Rough figures, taken from calculations and perturbed at random

With approximate HSE06, we obtain for the La vacancy beside Ge in place of one La atom in hexagonal La2O3 (P-3m1) (remark: some electrons of Ge_La–v_La(-6) may be the host's own; Ge_La–v_La(-6) may not be converged; Ge_La–v_La can rearrange into a lower defect; the host may rearrange around Ge_La–v_La(-6)) a binding energy of the -6 complex of -0.86 eV.
With approximate HSE06, we obtain for a nearest-neighbor pair of substitutional Sr on the Zr sublattice and N replacing an O atom in monoclinic ZrO2 a binding energy of the pair in charge state -1 of 1.36 eV.
Calculations on a magnesium atom occupying a hafnium site paired with a missing oxygen atom in monoclinic HfO2 (P21/c) with approximate HSE06 (remark: at or just beyond a band edge in HSE06) yield a E(-2/-3) − E_VBM of 5.81 eV.
Calculations on C substituting for O immediately neighbouring Y substituting for Hf in HfZrO4 (Pc) (an ordered alloy) with approximate HSE06 (remark: the host may rearrange around C_O–Y_Hf(+5); C_O–Y_Hf(+5) may not be converged; the host may rearrange around C_O(+6); C_O(+6) may not be converged) yield a fixed-charge binding energy (q = +5) of 1.19 eV.
With approximate HSE06, we obtain for Be on Ga's site next to Zn on Ga's site in alpha-GaN a binding energy (attraction positive) for Be_Ga(-1) + Zn_Ga(-1) → Be_Ga–Zn_Ga(-2) of -0.38 eV.
Calculations on the +2 state of interstitial Be in InGaZnO4 (P2/m) (ordered crystalline) with approximate r2SCAN yield a kinetic barrier to long-range diffusion (along [0 1 0]) of 0.93 eV.
With approximate HSE06, we obtain for a nearest-neighbor pair of a F_i interstitial and the Si vacancy in SiGe, ordered as zinc blende (the real alloy is random) (remark: v_Si–F_i(-2) can rearrange into a lower defect; F_i can rearrange into a lower defect) a charge-conserving binding energy for v_Si(-1) + F_i(-1) → v_Si–F_i(-2) of 0.53 eV.
Calculations on a complex of La occupying one Al site and the La_Al substitutional defect at nearest-neighbour separation in alpha-Al2O3 (R-3c) with approximate HSE06 yield a binding energy (positive if they attract) (La_Al(0) + La_Al(+1) → La_Al–La_Al(+1)) of 0.61 eV.